Estimates for ideal, clean interfaces

Compound	Theory	Work of separation [J/m²]
tetragonal Hf3Si2(111)/tetragonal CuAl2(101) interface	surrogate r2SCAN+rVV10	3.1
D03 LaMg3(111)/1T-PtTe2(0001) interface	surrogate r2SCAN+rVV10	1.53
P4132 Ta3Al2C(100) on Pnma Co2Si(100)	surrogate r2SCAN+rVV10	5.83
hexagonal Dy(10-11)/CsCl-type PrHg(110) interface	surrogate r2SCAN+rVV10	1.95